Estimates for ideal, clean interfaces

Calculations on Fe(110) on top of γ-LiAlO2-type LiAlO2(100) with ML-r²SCAN+rVV10 (remark: this method failed a lab check: a work of adhesion's change between two substrates) yield a work of separation of 0.94 J/m².
Calculations on the Fm-3m Pt(111)/Fm-3m Ir(110) interface with ML-r²SCAN+rVV10 yield a work of separation of 4.53 J/m².
Calculations on the P6/mmm AlB2(10-12)/I-42m Cu2CdSiTe4(110) interface with ML-r²SCAN+rVV10 (remark: this method failed a lab check: work of separation) yield a work of separation of 1.08 J/m².
Calculations on the Fm-3m Th(110)/F-43m AlAs(110) interface with ML-r²SCAN+rVV10 (remark: this method failed a lab check: work of separation) yield a work of separation of 1.95 J/m².
With ML-r²SCAN+rVV10, we obtain for the Pm-3m TbHg(110)/P63/mmc Lu(10-10) interface a work of separation of 2.39 J/m².
Calculations on the R-3 CaSnF6(01-12)/P21 HfZrO4(102) [ferroelectric hafnia (210)] interface with ML-r²SCAN+rVV10 yield a work of separation of 0.98 J/m².
Calculations on P42/mbc SeO2(100) on P63/mmc MnTe(10-12) with ML-r²SCAN+rVV10 yield a work of separation of 0.75 J/m².
Calculations on the Fm-3m TiN(100)/I4/mcm Mo2B(211) interface with ML-r²SCAN+rVV10 yield a work of separation of 2.46 J/m².
With ML-r²SCAN+rVV10, we obtain for the I41/amd MoB(001)/Pm-3m AuZn(110) interface a work of separation of 2.51 J/m².
With ML-r²SCAN+rVV10, we obtain for the P4/mmm TaRu(101)/Pnma MoGe2(001) interface a work of separation of 3.99 J/m².
Calculations on the Fd-3m LaRu2(111)/Fm-3m ZrO2(111) interface with ML-r²SCAN+rVV10 (remark: this method failed a lab check: work of separation) yield a work of separation of 1.42 J/m².
With ML-r²SCAN+rVV10, we obtain for the Pm-3m TmMg(110)/Fm-3m HoAs(100) interface a work of separation of 1.72 J/m².
With ML-r²SCAN+rVV10, we obtain for the Fd-3m YIr2(111)/Cmcm BaPd(010) interface a work of separation of 2.14 J/m².
Calculations on Fm-3m Pd(111) on P-31m Ta2N(10-10) with ML-r²SCAN+rVV10 yield a work of separation of 4.72 J/m².
With ML-r²SCAN+rVV10, we obtain for I4/mmm La2BiO2(103) on Fm-3m NbN(100) a work of separation of 1.42 J/m².
With ML-r²SCAN+rVV10, we obtain for the Pnma Sb2Se3(100)/P-43m Cu3TaTe4(100) interface a work of separation of 0.43 J/m².
Calculations on the Immm Na2PtO2(001)/I41/amd ScVO4(100) interface with ML-r²SCAN+rVV10 yield a work of separation of 0.71 J/m².
With ML-r²SCAN+rVV10, we obtain for the Pm-3m TbMg(111)/P-3m1 HfS2(0001) interface (remark: this method failed a lab check: work of separation) a work of separation of 1.87 J/m².
Calculations on the I4/mcm Ni2B(101)/I4/mcm TlSe(211) interface with ML-r²SCAN+rVV10 (remark: this method failed a lab check: work of separation) yield a work of separation of 2.07 J/m².
With ML-r²SCAN+rVV10, we obtain for I4/mcm Ta2B(001) on P-3m1 BaMg2Bi2(0001) (remark: this method failed a lab check: work of separation) a work of separation of 1.77 J/m².
With ML-r²SCAN+rVV10, we obtain for the I-42m V3S(100)/F-43m InSb(100) interface (remark: this method failed a lab check: work of separation) a work of separation of 2.28 J/m².
With ML-r²SCAN+rVV10, we obtain for the Pm-3n V3Si(110)/P63/mmc Pt2Si3(10-10) interface a work of separation of 4.97 J/m².
Calculations on Rh(001) on top of wurtzite-type AlN(10−10) with ML-r²SCAN+rVV10 (remark: this method failed its lab check) yield a work of separation of 3.26 J/m².
With ML-r²SCAN+rVV10, we obtain for the Fm-3m Ag(100)/F-43m LiAlSi(100) interface (remark: this method failed a lab check: work of separation) a work of separation of 2.01 J/m².
With ML-r²SCAN+rVV10, we obtain for the Pm-3m TbZn(100)/P63/mcm Nb5N6(10-10) interface a work of separation of 4.16 J/m².
Calculations on the I4/mcm Pt3Ge(211)/Pmc21 AlInN2(010) [wurtzite (10-10)] interface with ML-r²SCAN+rVV10 (remark: this method failed a lab check: work of separation) yield a work of separation of 2.62 J/m².
With ML-r²SCAN+rVV10, we obtain for the Im-3m K(110)/I4/mcm V5Si3(110) interface a work of separation of 1.15 J/m².
With ML-r²SCAN+rVV10, we obtain for the Pm-3m TiTc(100)/Fm-3m HgPo(100) interface a work of separation of 3.01 J/m².
With ML-r²SCAN+rVV10, we obtain for the Cmcm YSi(111)/C2/c Y2GeO5(20-1) interface (remark: this method failed a lab check: work of separation) a work of separation of 1.36 J/m².
With ML-r²SCAN+rVV10, we obtain for Pt(001) on top of wolframite-type InTaO4(−111) (remark: this method failed a lab check: a work of adhesion's change between two substrates) a work of separation of 1.28 J/m².
With ML-r²SCAN+rVV10, we obtain for the P4/mmm Sr2Nb5O9(001)/Cmce LaOS(201) interface (remark: this method failed a lab check: work of separation) a work of separation of 1.24 J/m².
With ML-r²SCAN+rVV10, we obtain for the Fd-3m Si(100)/I-42m Cu2CdGeTe4(001) interface a work of separation of 1.31 J/m².